Properties predicted by machine learning for possibly hypothetical materials.

Within ML-r2SCAN, quasi-harmonic to first order, tetragonal SrSi₂ (strontium silicide) (I4₁/amd, no. 141) is found to have a mean linear thermal expansion coefficient at 300 K from r2SCAN of 15.6 ppm/K.

orthorhombic Mo₂C (molybdenum carbide) (Pbcn, no. 60) was studied in ML-r2SCAN, quasi-harmonic to first order, where its mean linear thermal expansion coefficient at 300 K from r2SCAN equals 5.2 ppm/K.